Surrogate-model predictions

ML-predicted r2SCAN+rVV10 run on tetragonal CuAl2(211)/tetragonal TiSb2(110) stack finished: ideal work of separation = 1.87 J/m^2
ML-predicted r2SCAN+rVV10 run on Pnma PtSi(011) on Pnma IrSi(011) finished: ideal work of separation = 3.71 J/m^2
ML-predicted r2SCAN+rVV10 run on orthorhombic InVO4(001)/tetragonal LaOCl(001) stack finished: ideal work of separation = 0.78 J/m^2
ML-predicted r2SCAN+rVV10 run on hexagonal YB2(10-10)/orthorhombic LaScO3(100) stack (remark: this method failed a lab check: work of separation) finished: ideal work of separation = 2.35 J/m^2
ML-predicted r2SCAN+rVV10 run on Ti(0001) on a Sc-terminated ScB2(0001) (aluminium diboride structure) substrate (remark: this method has passed no lab check, and failed one on pairs that react) finished: ideal work of separation = 3.37 J/m^2
ML-predicted r2SCAN+rVV10 run on Fm-3m CaSe(100) on Pm-3m RbMnF3(100) finished: ideal work of separation = 1.16 J/m^2
ML-predicted r2SCAN+rVV10 run on orthorhombic CoB(210)/tetragonal Sr3Ti2O7(001) stack (remark: this method failed a lab check: work of separation) finished: ideal work of separation = 1.6 J/m^2
ML-predicted r2SCAN+rVV10 run on Fm-3m ScB12(110) on Fm-3m HfB12(110) finished: ideal work of separation = 6.5 J/m^2
ML-predicted r2SCAN+rVV10 run on Im-3m W(100) on P63/mmc Hf(10-10) finished: ideal work of separation = 5.6 J/m^2
ML-predicted r2SCAN+rVV10 run on Pm-3m TbZn(110) on C2/m TaTe2(20-1) finished: ideal work of separation = 1.44 J/m^2
ML-predicted r2SCAN+rVV10 run on trigonal ZrTe2(0001)/β-BaCu4S3(010) stack (remark: this method failed a lab check: work of separation) finished: ideal work of separation = 0.48 J/m^2
ML-predicted r2SCAN+rVV10 run on cubic PdCu3(100)/tetragonal NbPd3(001) stack finished: ideal work of separation = 3.92 J/m^2
ML-predicted r2SCAN+rVV10 run on I4/mmm TiAl3(001) on C2/m TaAs2(20-1) finished: ideal work of separation = 2.87 J/m^2
ML-predicted r2SCAN+rVV10 run on rhombohedral Pt2Te3(0001)/TiSi2(001) (Cmcm) stack finished: ideal work of separation = 0.85 J/m^2
ML-predicted r2SCAN+rVV10 run on cubic HoTl(110)/rhombohedral LaAlO3(11-20) stack (remark: this method failed a lab check: work of separation) finished: ideal work of separation = 2.05 J/m^2
ML-predicted r2SCAN+rVV10 run on V(110) on a ZnTiO3(0001) (ilmenite structure) substrate (remark: this method failed a lab check: a work of adhesion's change between two substrates) finished: ideal work of separation = 2.13 J/m^2
ML-predicted r2SCAN+rVV10 run on bcc Ra(110)/orthorhombic VB(010) stack finished: ideal work of separation = 1.89 J/m^2
ML-predicted r2SCAN+rVV10 run on cubic LaMg2(100)/tetragonal AgLaOS(102) stack (remark: this method failed a lab check: work of separation) finished: ideal work of separation = 1.76 J/m^2
ML-predicted r2SCAN+rVV10 run on P63/mmc Ta2GaC(0001) on Fd-3m ZnGa2O4(111) (remark: this method failed a lab check: work of separation) finished: ideal work of separation = 3.69 J/m^2
ML-predicted r2SCAN+rVV10 run on TaN(10-10) (P-62m)/cubic YPt3(111) stack finished: ideal work of separation = 4.64 J/m^2
ML-predicted r2SCAN+rVV10 run on trigonal SrMg2Bi2(0001)/triclinic In4Sn3O12(001) stack finished: ideal work of separation = 1.92 J/m^2
ML-predicted r2SCAN+rVV10 run on cubic NiAl(110)/cubic NbN(100) stack finished: ideal work of separation = 2.02 J/m^2
ML-predicted r2SCAN+rVV10 run on hexagonal Zr(10-11)/hexagonal Mg(0001) stack finished: ideal work of separation = 2.11 J/m^2
ML-predicted r2SCAN+rVV10 run on oP10-CrB4(101)/cubic LaPt2(100) stack finished: ideal work of separation = 3.07 J/m^2
ML-predicted r2SCAN+rVV10 run on cubic SrSe(100)/cubic KCl(100) stack finished: ideal work of separation = 0.62 J/m^2
ML-predicted r2SCAN+rVV10 run on orthorhombic Cu3Sn(100)/tetragonal Mo5Si3(110) stack finished: ideal work of separation = 3.06 J/m^2
ML-predicted r2SCAN+rVV10 run on hexagonal NbSi2(0001)/monoclinic Nb2O5(100) stack (remark: this method failed a lab check: work of separation) finished: ideal work of separation = 1.68 J/m^2
ML-predicted r2SCAN+rVV10 run on Na(110) on a N-terminated Ti3AlN(001) (antiperovskite structure) substrate (remark: this method has passed no lab check, and failed one on pairs that react) finished: ideal work of separation = 0.84 J/m^2
ML-predicted r2SCAN+rVV10 run on hexagonal Tb(0001)/cubic Rb2O(111) stack (remark: this method failed a lab check: work of separation) finished: ideal work of separation = 0.87 J/m^2
ML-predicted r2SCAN+rVV10 run on hexagonal Ru(10-11)/monazite-type LaVO4(010) stack (remark: this method failed a lab check: work of separation) finished: ideal work of separation = 1.21 J/m^2
ML-predicted r2SCAN+rVV10 run on TiN(001) on a PdCoO2(01−12) (delafossite structure) substrate (remark: this method has passed no lab check, and failed one on pairs that react) finished: ideal work of separation = 1.81 J/m^2
ML-predicted r2SCAN+rVV10 run on cubic KZnF3(110)/rhombohedral KPrS2(10-14) stack finished: ideal work of separation = 0.65 J/m^2